formula & symmetry & theory & remark & ω$_{max}$(Γ) [cm^-1] \\
\hline
BOF & Pmmn, No. 59 & ML-r2SCAN+rVV10 & without LO-TO splitting & 1403 \\
LaSnF$_7$ & P2$_1$/m, No. 11 & ML-r2SCAN0 & without LO-TO splitting & 639 \\
Ca$_7$GeMo$_8$O$_{32}$ & P1, No. 1 & ML-r²SCAN & without LO-TO splitting & 939 \\
Sr$_2$Ho(BO$_3$)$_2$F & R3, No. 146 & ML-r²SCAN & without LO-TO splitting & 1285 \\
ordered InTe$_{0.5}$Se$_{0.5}$ & P$\bar{6}$m2, No. 187 & ML-r2SCAN+rVV10 & without LO-TO splitting & 211 \\
CaNbAl$_2$Sn$_2$I$_6$F$_{14}$ & P$\bar{1}$, No. 2 & ML-r²SCAN & without LO-TO splitting & 699 \\
SrLaFeSbO$_6$ & P2$_1$, No. 4 & ML-r2SCAN+U & without LO-TO splitting & 696 \\
Ga-1212 (Sr$_2$YCu$_2$GaO$_7$) & - & ML-r²SCAN & without LO-TO splitting & 693 \\
pyroxene SrCoGe$_2$O$_6$ & - & ML-r2SCAN+U & without LO-TO splitting & 846 \\
Cu5AlTe4 & P-42m & ML-r2SCAN+rVV10 & without LO-TO splitting & 306 \\
SnAl$_2$N$_3$ & Cmc2$_1$, No. 36 & ML-HSEsol & without LO-TO splitting & 812 \\
ordered Cd$_{0.5}$Mg$_{2.5}$P$_2$ & P222, No. 16 & ML-r²SCAN & without LO-TO splitting & 374 \\
Ni$_3$SnO$_5$ & P$\bar{1}$, No. 2 & ML-HSE06 & without LO-TO splitting & 649 \\
Ti$_6$Nb$_{17}$MoO$_{36}$ & P1, No. 1 & ML-HSE06 & without LO-TO splitting & 754 \\
GdAlO$_3$ & P6$_3$/mmc, No. 194 & ML-HSE06 & without LO-TO splitting & 816 \\
CaZn(CO$_3$)$_2$ & R$\bar{3}$, No. 148 & ML-r²SCAN & without LO-TO splitting & 1410 \\
KScO$_2$ & Pna2$_1$, No. 33 & ML-r²SCAN & without LO-TO splitting & 715 \\
Sr$_4$MgZnW$_2$O$_{12}$ & P$\bar{1}$, No. 2 & ML-r2SCAN+U & without LO-TO splitting & 853 \\
Cs6Zn2Hg4S9 & Cm & ML-r²SCAN & without LO-TO splitting & 360 \\
cubic Fe$_{4}$P$_{12}$U & Im$\bar{3}$, no. 204 & ML-r2SCAN0 & without LO-TO splitting & 456 \\
PbHf(RuO$_3$)$_2$ & Pmc2$_1$, No. 26 & ML-r²SCAN & without LO-TO splitting & 707 \\
Ba2Al2Si2O8Te & P1 & ML-r²SCAN & without LO-TO splitting & 1036 \\
Ca$_2$BeWN$_4$ & P$\bar{1}$, No. 2 & ML-r²SCAN & without LO-TO splitting & 979 \\
Ca$_2$NbCo$_4$TeO$_{12}$ & R3m, No. 160 & ML-HSE06 & without LO-TO splitting & 795 \\